| Crystal | Symmetry | Method | Remark | Result |
|---|---|---|---|---|
| PbGeO3/LaScO3, coherently strained to (001)-oriented BaTiO3 | - | an ML model of a dielectric-dependent hybrid + spin-orbit coupling | this method failed a lab check | CBO (LaScO3 relative to PbGeO3) 3.95 eV |
| Cs7Li2Tl7Mo3Se18 | I4/mcm | ML-PBEsol+U | - | low-frequency dielectric constant 14.7 |
| trigonal Ti9SnC8S2 | #164 | ML-r2SCAN | - | bulk elastic modulus 169 GPa |
| triclinic Zr3PdN2O4 | #1 | ML-r2SCAN | - | bulk elastic modulus 190 GPa |
| SiO2-Nb2O5 glass (molar ratio 76.5:23.5) | - | ML-r2SCAN | a learned potential made the glass | static relative permittivity εr 7.50 |
| trigonal AgAuF6 | #149 | ML-r2SCAN | without LO-TO splitting | top zone-centre optical mode 539 cm⁻¹ |
| ZrSiS/1L PbI2 junction | - | ML-r2SCAN+rVV10 with HSE06 band edges | this method failed a lab check | φBn 0.59 eV |
| Ta6NbW5 | Immm | ML-r2SCAN | - | predicted VBM–CBM gap 0.00 eV |